Output of a DFT surrogate for real and hypothetical materials

Crystal & Theory & Remark & Gravimetric density [g/cc] \\
\hline
non-crystalline Ge-As-In-Te (17 at.% As, 8 at.% In and 2 at.% Te, balance Ge) & ML-r²SCAN+rVV10 & a learned potential made the glass & 5.45 \\
a-Mo-Cu-Hf (24 at.% Cu and 10 at.% Hf, balance Mo) & ML-r2SCAN meta-GGA & a learned potential made the glass & 10.38 \\
amorphous Si78Ca22 oxynitride with 48% N & ML-r²SCAN+rVV10 & a learned potential made the glass & 2.81 \\
amorphous Si51Al31Ti10B8 oxide & ML-r²SCAN+rVV10 & a learned potential made the glass & 2.51 \\
amorphous Te69As13Hf13La5 oxynitride with 7% N & ML-r²SCAN+rVV10 & a learned potential made the glass & 5.74 \\
non-crystalline Zn-In-Si-O (cation ratio Zn:In:Si = 86:8:6) & ML-r²SCAN+rVV10 & a learned potential made the glass & 5.45 \\
non-crystalline S-Ga-Sb (25 at.% Ga and 20 at.% Sb, balance S) & ML-r²SCAN+rVV10 & a learned potential made the glass & 3.91 \\
non-crystalline Hf-Mg-Ga-Te-O (cation ratio Hf:Mg:Ga:Te = 35:26:22:17) & ML-r²SCAN+rVV10 & a learned potential made the glass & 6.50 \\
amorphous Sb32Mg9Te54S5 & ML-r²SCAN+rVV10 & a learned potential made the glass & 5.51 \\
amorphous Te26Ta9Se65 & ML-r²SCAN+rVV10 & a learned potential made the glass & 5.13 \\
non-crystalline Si-Al-O (cation ratio Si:Al = 77:23) & ML-r²SCAN+rVV10 & a learned potential made the glass & 2.32 \\
non-crystalline Hf-W-Ti-O (cation ratio Hf:W:Ti = 48:26:26) & ML-r²SCAN+rVV10 & a learned potential made the glass & 6.95 \\
non-crystalline W-Te (22 at.% Te, balance W) & ML-r2SCAN meta-GGA & a learned potential made the glass & 14.63 \\
non-crystalline (In$_{0.89}$Bi$_{0.11}$)$_{2}$O$_{3}$ & ML-r²SCAN+rVV10 & a learned potential made the glass & 7.11 \\
a-Fe-B-Si-In (17 at.% B, 15 at.% Si and 12 at.% In, balance Fe) & ML-r2SCAN meta-GGA & a learned potential made the glass & 6.89 \\
non-crystalline Te-Ca-O (cation ratio Te:Ca = 62:38) & ML-r²SCAN+rVV10 & a learned potential made the glass & 4.73 \\